Neural-network predictions (not calculations)

ML-HSE06 predicts that orthorhombic Cr3Zr2P3Se6 (space group #26) has an estimated energy gap of 0.00 eV.
ML-HSE06 predicts that orthorhombic AgCsI2 (space group #63) has an estimated energy gap of 3.34 eV.
ML-DD-RSH-CAM with spin-orbit coupling predicts that cubic RbBr (space group #225) has an estimated energy gap of 7.75 eV.
ML-HSE06 gives orthorhombic Au2AgFe3 (space group #74) an estimated energy gap of 0.00 eV.
ML-HSE06 predicts that monoclinic ordered CrCo2Sb1.5P0.5 (space group #6) has an estimated energy gap of 0.00 eV.
ML-HSE06 predicts that rhombohedral AgY2FrS4 (space group #166) has an estimated energy gap of 2.81 eV.
ML-HSE06 predicts that tetragonal K3Te4O12 (space group #123) has an estimated energy gap of 0.00 eV.
ML-HSE06 predicts that Ca4SbBr5 (space group C2/m) has an estimated energy gap of 2.12 eV.
ML-HSE06 predicts that hexagonal Sn3AlLiO8 (space group #186) has an estimated energy gap of 4.02 eV.
ML-GW (G0W0@r2SCAN) predicts that K2NiF4-type ZrBa2S4 has an estimated energy gap of 1.75 eV.
ML-HSE06 gives triclinic TcTiLiO3F6 (space group #2) an estimated energy gap of 4.23 eV.
ML-HSE06 predicts that hexagonal ordered Sr0.5Ca0.5Sc4V3Fe3 (space group #189) has an estimated energy gap of 0.00 eV.
ML-HSE06 gives orthorhombic InGdBr3 (space group #63) an estimated energy gap of 1.39 eV.
ML-HSE06 predicts that trigonal ZrCeN (space group #156) has an estimated energy gap of 0.00 eV.
ML-GW (G0W0@r2SCAN) gives cubic In27AsP26 (space group #216) an estimated energy gap of 1.41 eV.
ML-HSE06 gives triclinic Rh7BeAg15EuB8O32 (space group #1) an estimated energy gap of 0.53 eV.
ML-HSE06 predicts that Ba3CoTc2O9 (space group P-3m1) has an estimated energy gap of 1.08 eV.
ML-HSE06 predicts that monoclinic Lu3O5H (space group #9) has an estimated energy gap of 5.65 eV.
ML-HSE06 gives trigonal PuCe3Li3Se8 (space group #156) an estimated energy gap of 0.72 eV.
ML-HSE06 predicts that monoclinic CuAgCsBr4 (space group #11) has an estimated energy gap of 0.70 eV.
ML-HSE06 predicts that monoclinic C10H10I2O3 (space group #4) has an estimated energy gap of 4.00 eV.
ML-HSE06 gives rhombohedral W2V2Ta (space group #166) an estimated energy gap of 0.00 eV.
ML-HSE06 gives rhombohedral ReSrLi3N3 (space group #148) an estimated energy gap of 1.71 eV.
ML-HSE06 predicts that tetragonal GaSi2TaO8 (space group #121) has an estimated energy gap of 5.20 eV.
ML-GW (G0W0@r2SCAN) gives triclinic SnZnS3 (space group #2) an estimated energy gap of 2.53 eV.
ML-HSE06 predicts that Sc2Pt2OSb (space group F-43m) has an estimated energy gap of 0.00 eV.
ML-HSE06 gives monoclinic C8H18Gd2NiV2O2 (space group #14) an estimated energy gap of 3.17 eV.
ML-HSE06 gives monoclinic PbZnY2O6 (space group #13) an estimated energy gap of 2.96 eV.
ML-HSE06 gives tetragonal Er4GeSe3 (space group #139) (remark: 4f levels left out) an estimated energy gap of 0.00 eV.
ML-DD-r2SCANH with spin-orbit coupling gives triclinic C6H8N10S2Zn (space group #2) an estimated energy gap of 6.16 eV.
ML-GW (G0W0@r2SCAN) gives orthorhombic LuSeBr (space group #62) an estimated energy gap of 4.23 eV.
ML-HSE06 predicts that TeSeO4 (space group P42/m) has an estimated energy gap of 4.51 eV.